Rough figures, taken from calculations and perturbed at random

{"formula": "diamond cubic Si", "sg": "Fd-3m", "case": "nearest-neighbour configuration of Te substituting for Si and one In atom in place of a host Si atom", "xc": "approximate HSE06", "transition level above valence band (+1/0) [eV]": 0.85}
{"formula": "wurtzite GaN", "case": "substitutional Zn on the Ga sublattice beside Mn at a Ga site", "xc": "approximate HSE06", "ε(+1/0) referenced to the valence band edge [eV]": 0.49}
{"formula": "polar orthorhombic HfO2", "case": "single H interstitial immediately neighbouring a single H interstitial", "xc": "approximate HSE06", "transition level for 0/-2 relative to the VBM [eV]": 4.24}
{"formula": "α-Al2O3", "case": "Ca substituting for Al with the La_Al substitutional defect as its nearest neighbour", "xc": "approximate HSE06", "remark": "the host may rearrange around Ca_Al–La_Al(+1)", "transition level above valence band (+1/0) [eV]": 0.64}
{"formula": "4H-SiC", "sg": "P63mc", "case": "V_Si-H_i complex", "xc": "approximate HSE06", "remark": "v_Si–H_i can rearrange into a lower defect", "(0/-1) level measured from the valence band maximum [eV]": 1.4}
{"formula": "wurtzite AlN", "case": "S at a site normally held by N and a single N vacancy on neighbouring sites", "xc": "approximate HSE06", "transition level above valence band (+1/0) [eV]": 4.14}